## Fe4Mg2Ru2Se12Zn (I-4m2, no. 119)
ML-r2SCAN+rVV10 results
predicted band-gap energy: 0.1 eV

## Ti3PdAl2 (Cmmm)
ML-DFT-r2SCAN results
resistivity ρ at 300 K: 41 micro-ohm cm

## glassy HfSiON (18.4 at.% Hf, 17 at.% Si, 52.3 at.% O and 12.3 at.% N)
ML-r2SCAN+rVV10 results
remark: a learned potential made the glass
density: 6.2 g cm⁻³

## amorphous Zr36Ti33Al22La9 oxide
ML-DFT-r2SCAN results
remark: a learned potential made the glass
ε(0): 22

## K3BaCe2TlSe7 (C2/m)
ML-r2SCAN+rVV10 results
predicted band-gap energy: 0.5 eV

## AsBaCaPZn (Cmc2_1, no. 36)
ML-r2SCAN+rVV10 results
remark: without LO-TO splitting
ω_max(Γ): 289 cm-1

## RuGa on a Ge(111) substrate
ML-r2SCAN with HSE06 band edges results
remark: this method failed a lab check
E_c − E_F at the interface: 0.7 eV

## Si1−xGex (x = 0.65625)/Si1−xSnx (x = 0.03125) grown on Si0.5Ge0.5(001)
ML-HSE06 with spin–orbit coupling results
remark: this method failed a lab check
ΔE_v (Si0.34375Ge0.65625 relative to Si0.96875Sn0.03125): 0.4 eV